| Formula | Space group | System | Functional | Remark | (+1/0) charge transition level above the VBM [eV] |
|---|---|---|---|---|---|
| Be3Se2F2 | I213 | Se on Be's site | ML-r²SCAN+rVV10 with HSE06 band edges | further charges may be stable | 1.22 |
| WSeS | P-3m1 | chlorine on the sulfur site (ClS) | ML-r²SCAN+rVV10 with HSE06 band edges | further charges may be stable | 0.99 |
| rhombohedral KZn₂(BO₃)Cl₂ | R32, No. 155 | V_Cl | ML-HSE06 | further charges may be stable | 4.20 |
| M-terbium tantalate | - | W_Ta | ML-HSE06 | further charges may be stable; 4f levels left out | 3.80 |
| SrIn2Se4 | Fddd | Ta on In's site | ML-r²SCAN+rVV10 with HSE06 band edges | further charges may be stable | 1.85 |
| In<sub>6</sub>S<sub>7</sub> | P2<sub>1</sub>/m | oxygen on the sulfur site (OS) | ML-HSE06 | further charges may be stable | 0.01 |
| Au3PS4 | Pmn21 | Nd on Au's site | ML-r²SCAN with HSE06 band edges | further charges may be stable; 4f levels left out | 1.11 |
| Rb<sub>4</sub>ZrMo<sub>4</sub>O<sub>16</sub> | C2/c | molybdenum-on-zirconium antisite defect (MoZr) | ML-r²SCAN with HSE06 band edges | further charges may be stable | 3.11 |